Neural-network predictions for materials that may not exist.

The (110) surface of PtGeTe in P213 (from the bulk band edges) was studied in ML-HSE06, where its ionization energy equals 5.07 eV. Within ML-r²SCAN+U, the (010) facet of monoclinic AlCsF4 in P2/c, #13 (from the bulk band edges) is found to have an ionization energy of 7.28 eV. Within ML-r2SCAN, the (0001) facet of rhombohedral Al2MgO4 in R-3, #148 (from the bulk band edges) is found to have an ionization energy of 6.36 eV. Within ML-r²SCAN+rVV10, the (010) surface of Ge2As2S7 in Pc (from the bulk band edges) is found to have an ionization energy of 6.38 eV. The (102) facet of tetragonal K3CrO8 in I-42m, #121 (from the bulk band edges) was studied in ML-r2SCAN, where its ionization energy equals 4.69 eV. The (321) surface of Si3(BO3)4 in I-43d (from the bulk band edges) was studied in ML-HSE06, where its ionization energy equals 9.74 eV. The (11-20) facet of rhombohedral TiBe2O4 in R-3, #148 (from the bulk band edges) was studied in ML-HSE06, where its ionization energy equals 9.23 eV. The (111) facet of cubic La2O3 in Ia-3, #206 (from the bulk band edges) was studied in ML-r2SCAN, where its ionization energy equals 5.23 eV. Within ML-HSE06, the (0001) facet of trigonal Be4SiB8C7 in P3121, #152 (from the bulk band edges) is found to have an ionization energy of 4.84 eV. The (010) facet of triclinic Fe6OF11 in P1, #1 (from the bulk band edges) was studied in ML-r²SCAN+U, where its ionization energy equals 5.36 eV. Within ML-HSE06, the (001) facet of monoclinic Ta2ZrMgO8 in C2/c, #15 (from the bulk band edges) is found to have an ionization energy of 8.81 eV. Within ML-r2SCAN, the (110) surface of AgCd2BS4 in Pmn21 (from the bulk band edges) is found to have an ionization energy of 5.96 eV. The (100) facet of tetragonal MoCaO4 in I41/amd, #141 (from the bulk band edges) was studied in ML-r2SCAN, where its ionization energy equals 8.18 eV. Within ML-HSE06, the (100) surface of K3AuGe4 in Pmmn (from the bulk band edges) is found to have an ionization energy of 3.50 eV. Within ML-r2SCAN, the (101) facet of orthorhombic BaOHI in Pnma, #62 (from the bulk band edges) is found to have an ionization energy of 6.06 eV. Within ML-HSE06, the (100) facet of monoclinic InTeO in P21, #4 (from the bulk band edges) is found to have an ionization energy of 5.13 eV. Within ML-HSE06, the (010) facet of orthorhombic Cs3AsSe4 in Pnma, #62 (from the bulk band edges) is found to have an ionization energy of 4.39 eV. The (10-11) facet of hexagonal Ga4SrO7 in P63/m, #176 (from the bulk band edges) was studied in ML-HSE06, where its ionization energy equals 7.54 eV. Within ML-HSE06, the (10-1) surface of Sr3Ta4O13 in P21 (from the bulk band edges) is found to have an ionization energy of 6.98 eV. Within ML-HSE06, the (11-20) facet of trigonal Sc3MgGeN5 in P3m1, #156 (from the bulk band edges) is found to have an ionization energy of 4.27 eV. The (100) surface of Li6HgSi3Te2S8 in C2 (from the bulk band edges) was studied in ML-r²SCAN+rVV10, where its ionization energy equals 5.84 eV. The (10-12) facet of trigonal V2ZrRaO8 in P-3m1, #164 (from the bulk band edges) was studied in ML-HSE06, where its ionization energy equals 8.40 eV. The (10-14) facet of rhombohedral NdKSe2 in R-3m, #166 (from the bulk band edges) was studied in ML-HSE06 (remark: 4f levels left out), where its ionization energy equals 5.24 eV. Within ML-r²SCAN+U, the (110) facet of tetragonal Cr2Y2O7 in I41/a, #88 (from the bulk band edges) is found to have an ionization energy of 4.96 eV.